Provenance: each value below was estimated by a machine-learned model emulating the named method, and none was calculated or measured. Some random noise has been added.

The association energy (positive = bound) for neutral pair from neutral constituents for As on Si's site next to interstitial Ti in ZrSiO4 (I41/amd), according to ML-estimated HSE06, is 1.69 eV.
Modelling Co (0001) on PdCoO2 (01-12) with 5.8 atoms/nm² of F where the two meet (remark: this method has passed no lab check, and failed one on pairs that react) with ML-estimated r2SCAN+rVV10, one finds that the relaxed separation work is 1.3 J/m².
The ML-estimated r2SCAN+rVV10 result for the relaxed separation work of the Pt (001)/Li2O (110) junction incorporating 0.92 ML of S (remark: this method failed a lab check: a work of adhesion's change between two substrates) is 1.01 J/m².
With ML-estimated HSE06, the E_bind (neutral pair from neutral constituents, isolated defects minus complex) for Bi on Si's site next to interstitial Al in ZrSiO4 (I41/amd) is 3.5 eV.
